These calculated values have been blurred a little, so none is exact

Hf0.5Zr0.5O2 in hafnia's polar orthorhombic form, with Hf and Zr in alternate (001) planes, nearest-neighbor pair of a vacant O site and F at an O site
functional: approximate HSE06
0/-3 charge-state transition energy above the VBM: 5.58 eV

monoclinic HfO2 (space group P21/c), Y substituting for Hf paired with interstitial Li
functional: approximate HSE06
transition level above valence band (+1/0): 0.07 eV

crystalline InGaZnO4, with Ga and Zn ordered in rows, nearest-neighbor pair of a missing In atom and Zn at a Ga site
functional: approximate HSE06
remark: Zn_Ga–v_In(+1) can rearrange into a lower defect; the host may rearrange around Zn_Ga–v_In(+1); a lower state of Zn_Ga–v_In(+1) may be missing; Zn_Ga–v_In(0) can rearrange into a lower defect; the host may rearrange around Zn_Ga–v_In(0); Zn_Ga–v_In can rearrange into a lower defect
ε(+1/0) referenced to the valence band edge: 0.99 eV

hafnon, HfSiO4, substitutional Ti on the Hf site in the first coordination shell of substitutional P on the Si site
functional: approximate HSE06
remark: P_Si–Ti_Hf(-5) may not be converged
ε(-3/-5) referenced to the valence band edge: 7.29 eV

alpha-GaN, In on Ga's site next to a vacancy of Ga
functional: approximate HSE06
remark: In_Ga–v_Ga can rearrange into a lower defect
ε(0/-1) referenced to the valence band edge: 1.22 eV

2H-MoS2 (space group P63/mmc), Ti on Mo's site next to a vacancy of Mo
functional: approximate HSE06
transition level for 0/-1 relative to the VBM: 0.41 eV

rutile TiO2, magnesium atom occupying a titanium site
functional: approximate HSE06
remark: sensitive to the host's soft mode
(0/-2) level measured from the valence band maximum: 0.06 eV

β-Ga2O3, nearest-neighbor pair of an O interstitial and a S atom occupying an O site
functional: approximate HSE06
remark: S_O–O_i(+2) has rearranged away from the named sites
ε(+2/0) above the valence band maximum: 2.72 eV